{"formula": "TlCsO2", "sg": "C2/c, No. 15", "case": "neutral vacant oxygen site (Va_{O}), O-rich conditions", "xc": "ML-DFT (r2SCAN)", "defect formation energy [eV]": 1.72}
{"formula": "Ti2Ni2InSb", "sg": "I-42d", "case": "neutral Ti vacancy, Ti-rich", "xc": "ML-DFT (r2SCAN)", "defect formation energy [eV]": 3.48}
{"formula": "Li2Ru(SO4)2·6H2O", "sg": "P21/c", "case": "neutral H vacancy, H-rich", "xc": "ML-DFT (r2SCAN)", "defect formation energy [eV]": 0.56}
{"formula": "Zr2CaBaO6", "sg": "P4/mmm, No. 123", "case": "neutral vacant oxygen site (Va_{O}), O-rich conditions", "xc": "ML-hybrid DFT (HSE06)", "defect formation energy [eV]": 6.46}
{"formula": "Sn2CaBaO6", "sg": "Pmn2_1, No. 31", "case": "neutral vacant barium site (Va_{Ba}), Ba-rich conditions", "xc": "ML-DFT (r2SCAN)", "defect formation energy [eV]": 9.97}
{"formula": "MoGd6O12", "sg": "R-3, No. 148", "case": "neutral vacant gadolinium site (Va_{Gd}), Gd-rich conditions", "xc": "ML-DFT (r2SCAN)", "defect formation energy [eV]": 12.58}
{"formula": "Pt2MnSb", "sg": "Fm-3m", "case": "neutral Mn vacancy, Mn-rich", "xc": "ML-DFT (r2SCAN)", "defect formation energy [eV]": 0.69}
{"formula": "Al2Fe", "sg": "Fm-3m, No. 225", "case": "neutral vacant iron site (Va_{Fe}), Fe-rich conditions", "xc": "ML-DFT (r2SCAN)", "defect formation energy [eV]": 1.09}
{"formula": "GeNbWO5N", "sg": "Cc, No. 9", "case": "neutral vacant oxygen site (Va_{O}), O-rich conditions", "xc": "ML-DFT (r2SCAN)", "defect formation energy [eV]": 4.72}
{"formula": "Nb2BeO6", "sg": "P2_1/c, No. 14", "case": "neutral vacant niobium site (Va_{Nb}), Nb-rich conditions", "xc": "ML-DFT (r2SCAN)", "defect formation energy [eV]": 14.27}
{"formula": "WSn4NiBa8O6", "sg": "P-3m1, No. 164", "case": "neutral vacant nickel site (Va_{Ni}), Ni-rich conditions", "xc": "ML-r²SCAN+U", "defect formation energy [eV]": 0.73}
{"formula": "CoVHf", "sg": "Imma, No. 74", "case": "neutral vacant cobalt site (Va_{Co}), Co-rich conditions", "xc": "ML-DFT (r2SCAN)", "defect formation energy [eV]": 2.73}
{"formula": "CuPtHf", "sg": "Pnma, No. 62", "case": "neutral vacant copper site (Va_{Cu}), Cu-rich conditions", "xc": "ML-DFT (PBEsol)", "defect formation energy [eV]": 1.14}
{"formula": "Hf2Ir2Sn", "sg": "P4/mbm", "case": "neutral Hf vacancy, Hf-rich", "xc": "ML-DFT (r2SCAN)", "defect formation energy [eV]": 3.83}
{"formula": "MoIrY", "sg": "Pnma, No. 62", "case": "neutral vacant yttrium site (Va_{Y}), Y-rich conditions", "xc": "ML-DFT (r2SCAN)", "defect formation energy [eV]": 3.83}
{"formula": "HfZrCu2", "sg": "Cm", "case": "neutral Cu vacancy, Cu-rich", "xc": "ML-DFT (r2SCAN)", "defect formation energy [eV]": 1.29}
{"formula": "Cu3Sc2O8", "sg": "P-1", "case": "neutral Sc vacancy, Sc-rich", "xc": "ML-DFT (r2SCAN)", "defect formation energy [eV]": 12.50}
{"formula": "CdMg4TeSe4", "sg": "I-4m2, No. 119", "case": "neutral vacant tellurium site (Va_{Te}), Te-rich conditions", "xc": "ML-r²SCAN+rVV10", "defect formation energy [eV]": 2.83}
{"formula": "SnBa2O4", "sg": "P2_1/c, No. 14", "case": "neutral vacant barium site (Va_{Ba}), Ba-rich conditions", "xc": "ML-DFT (r2SCAN)", "defect formation energy [eV]": 9.05}
{"formula": "GaPtZnSc", "sg": "F-43m, No. 216", "case": "neutral vacant platinum site (Va_{Pt}), Pt-rich conditions", "xc": "ML-DFT (r2SCAN)", "defect formation energy [eV]": 2.29}
{"formula": "PtYbO3", "sg": "Cmcm, No. 63", "case": "neutral vacant oxygen site (Va_{O}), O-rich conditions", "xc": "ML-DFT (r2SCAN)", "defect formation energy [eV]": 2.60}
{"formula": "OGaSe", "sg": "P3m1, No. 156", "case": "neutral vacant selenium site (Va_{Se}), Se-rich conditions", "xc": "ML-DFT (r2SCAN)", "defect formation energy [eV]": 0.26}
{"formula": "Zr4Sr3BaO12", "sg": "P-1, No. 2", "case": "neutral vacant oxygen site (Va_{O}), O-rich conditions", "xc": "ML-DFT (r2SCAN)", "defect formation energy [eV]": 6.91}
{"formula": "TiPd2TlO5", "sg": "P2_1/c, No. 14", "case": "neutral vacant oxygen site (Va_{O}), O-rich conditions", "xc": "ML-DFT (r2SCAN)", "defect formation energy [eV]": 2.19}